Estimated by a model fitted to DFT

1. Pb(100) on top of Fe(100): estimated r2SCAN+rVV10 work of separation (WoS) 2.16 J/m2
2. P41212 SiO2(101) on Fm-3m Mg2Sn(111): estimated r2SCAN+rVV10 work of separation (WoS) 1.99 J/m2
3. interface between Ta(110) and SiO₂(0001) (quartz structure): estimated r2SCAN+rVV10 (remark: this method failed a lab check: a work of adhesion's change between two substrates) interfacial cleavage energy 0.24 J/m2
4. PrHg(111) on top of Ti₂N(210): estimated r2SCAN+rVV10 work of separation (WoS) 2.5 J/m2
5. Nb₃S₄(101̄0) on top of Bi₂O₂Se(103): estimated r2SCAN+rVV10 (remark: this method failed a lab check: work of separation) work of separation (WoS) 1.36 J/m2
6. interface between Re(0001) and Al₂O₃(112̄0) (corundum structure): estimated r2SCAN+rVV10 (remark: this method failed a lab check: a work of adhesion's change between two substrates) interfacial cleavage energy 1.59 J/m2
7. P6/mmm TaB2(10-11) on I-42d AgInSe2(110): estimated r2SCAN+rVV10 (remark: this method failed a lab check: work of separation) work of separation (WoS) 1.14 J/m2
8. Pt(111) on top of SrS₂(100): estimated r2SCAN+rVV10 (remark: this method failed a lab check: work of separation) work of separation (WoS) 1.89 J/m2
9. IrSi(011) on top of Te₂O₅(001): estimated r2SCAN+rVV10 (remark: this method failed a lab check: work of separation) work of separation (WoS) 1.53 J/m2
10. PtAl(111) on top of LaPb₃(100): estimated r2SCAN+rVV10 work of separation (WoS) 2.48 J/m2
11. R-3m Y2C(0001) on Fm-3m Co2MnSn(111): estimated r2SCAN+rVV10 work of separation (WoS) 3.57 J/m2
12. Ag(110) on top of TaGe₂(0001): estimated r2SCAN+rVV10 work of separation (WoS) 2 J/m2
13. R32 Ni3S2(21-31) on Pm-3m YbIn(111): estimated r2SCAN+rVV10 work of separation (WoS) 1.9 J/m2
14. AlN(101̄0) on top of CaGa₄O₇(100): estimated r2SCAN+rVV10 work of separation (WoS) 3.04 J/m2
15. Pm-3m NdZn(100) on Pnna GeAsSe(001): estimated r2SCAN+rVV10 (remark: this method failed a lab check: work of separation) work of separation (WoS) 1.91 J/m2
16. Te₂SO₇(010) on top of HgI₂(001): estimated r2SCAN+rVV10 work of separation (WoS) 0.1 J/m2
17. P6/mmm SrAg5(0001) on Cmc21 Ca3Ti2O7(110): estimated r2SCAN+rVV10 (remark: this method failed a lab check: work of separation) work of separation (WoS) 1.06 J/m2
18. InS(010) on top of TlBiTe₂(0001): estimated r2SCAN+rVV10 work of separation (WoS) 0.42 J/m2
19. C2/m Sr2Ru3O10(10-1) on F-43m AlP(110): estimated r2SCAN+rVV10 (remark: this method failed a lab check: work of separation) work of separation (WoS) 2.79 J/m2
20. interface between Pd(001) and TeO₂(101) (paratellurite type): estimated r2SCAN+rVV10 (remark: this method failed a lab check: a work of adhesion's change between two substrates) interfacial cleavage energy 1.11 J/m2
21. ThNi₂(101̄0) on top of ZrRh₃(100): estimated r2SCAN+rVV10 work of separation (WoS) 5.13 J/m2
22. BaCu₂O₂(001) on top of MgI₂(011̄1): estimated r2SCAN+rVV10 work of separation (WoS) 0.84 J/m2
23. ZrIr₃(100) on top of AuBr(001): estimated r2SCAN+rVV10 (remark: this method failed a lab check: work of separation) work of separation (WoS) 1.37 J/m2
24. Pm-3m ThRh3(111) on R3m BaTiO3(11-20): estimated r2SCAN+rVV10 (remark: this method failed a lab check: work of separation) work of separation (WoS) 1.46 J/m2
25. Na₂PtO₂(011) on top of CuSbS₂(001): estimated r2SCAN+rVV10 work of separation (WoS) 0.64 J/m2
26. Y₂C(0001) on top of Hf₅Te₄(110): estimated r2SCAN+rVV10 work of separation (WoS) 1.57 J/m2
27. NdB₆(111) on top of AuBr(001): estimated r2SCAN+rVV10 (remark: this method failed a lab check: work of separation) work of separation (WoS) 0.42 J/m2
28. YAg(100) on top of TmOI(001): estimated r2SCAN+rVV10 (remark: this method failed a lab check: work of separation) work of separation (WoS) 1.01 J/m2
29. Si(111) on top of AlAs(111)A: estimated r2SCAN+rVV10 work of separation (WoS) 1.7 J/m2
30. RbCl(100) on top of tetragonal BaTiO₃(100): estimated r2SCAN+rVV10 work of separation (WoS) 0.44 J/m2
31. P42/mnm RuO2(100) on P63/m Nb3Te4(10-10): estimated r2SCAN+rVV10 work of separation (WoS) 1.76 J/m2
32. SrBiO₃(010) on top of KMgF₃(100): estimated r2SCAN+rVV10 work of separation (WoS) 0.77 J/m2